{"compound": "chalcopyrite BeGeAs2", "system": "indium atom occupying a beryllium lattice site (InBe), at the chemical potential limit most favorable to the defect", "method": "ML-r2SCAN with HSE06 band edges", "remark": "further charges may be stable", "formation energy with Fermi level at valence band top (charge 0) [eV]": 1.47}